Surrogate-model predictions

Crystal  Space group  System  Functional  Kinetic barrier to long-range diffusion [eV]
SiC  P63mc  interstitial Co diffusion, 4H, charge 0  surrogate r2SCAN  1.22